Estimated by a model fitted to DFT

ML-estimated r2SCAN+rVV10 predicts that the Ta (100) (Im$\bar{3}$m)/GaN (10$\bar{1}$0) (P6$_{3}$mc) interface (remark: this method failed a lab check: work of separation) has an interfacial work of separation of 3.07 J m-2.
ML-estimated r2SCAN+rVV10 gives Li (110) on a MgB-terminated MgB$_{2}$ (10$\bar{1}$4) (aluminium diboride structure) substrate (remark: this method has passed no lab check, and failed one on pairs that react) an interfacial work of separation of 2.02 J m-2.
ML-estimated r2SCAN+rVV10 predicts that the YPt$_{3}$ (100) (Pm$\bar{3}$m)/Hf$_{3}$AlN (021) (Cmcm) interface has an interfacial work of separation of 5.72 J m-2.
ML-estimated r2SCAN+rVV10 gives the Ir (110) (Fm$\bar{3}$m)/RuSi (110) (P2$_{1}$3) interface (remark: this method failed a lab check: work of separation) an interfacial work of separation of 5 J m-2.
ML-estimated r2SCAN+rVV10 predicts that the Ac (111) (Fm$\bar{3}$m)/Mg (0001) (P6$_{3}$/mmc) interface has an interfacial work of separation of 1.43 J m-2.
ML-estimated r2SCAN+rVV10 gives the NbGa$_{3}$ (101) (I4/mmm)/Sr$_{4}$P$_{2}$O (001) (I4/mmm) interface (remark: this method failed a lab check: work of separation) an interfacial work of separation of 1.49 J m-2.
ML-estimated r2SCAN+rVV10 gives the Ni$_{3}$Se$_{2}$ (01$\bar{1}$2) (R32)/Au (100) (Fm$\bar{3}$m) interface an interfacial work of separation of 1 J m-2.
ML-estimated r2SCAN+rVV10 predicts that the VB$_{2}$ (10$\bar{1}$1) (P6/mmm)/Ta$_{4}$N$_{5}$ (100) (I4/m) interface has an interfacial work of separation of 2.46 J m-2.